| compound | symmetry | system | functional | remark | result |
|---|---|---|---|---|---|
| P42/mnm RuO2(100)/C2/c SrSiO3(10-1) interface | - | - | ML-r2SCAN+rVV10 | this method failed a lab check | ideal work of separation 0.93 J m-2 |
| monoclinic Na3LiZnTeO6 | C2 | - | ML-r²SCAN | - | bulk modulus B0 87 GPa |
| orthorhombic BaCd2Si2O7 | Cmcm | - | ML-r²SCAN | - | average electron effective mass 0.43 m0 |
| Rb2PbSe3 | C2/m | (010) surface, from the bulk band edges | ML-HSE | - | E_vac − E_VBM 4.94 eV |
| amorphous Sb20Ge8As11Se61 | - | - | ML-r2SCAN+D3 | a learned potential made the glass | predicted bandgap energy with band tails omitted 1.66 eV |
| rhombohedral Ti4C3As (01-18) surface | R-3m | - | ML-RPBE | - | N adsorption energy (RPBE) -0.10 eV |
| triclinic Ba3PrNb3O12 | P-1 | - | ML-r²SCAN | 4f levels left out | predicted E_gap 3.77 eV |
| P213 RuSi(100)/R-3m KLaTe2(10-14) interface | - | - | ML-r2SCAN+rVV10 | this method failed a lab check | ideal work of separation 1.37 J m-2 |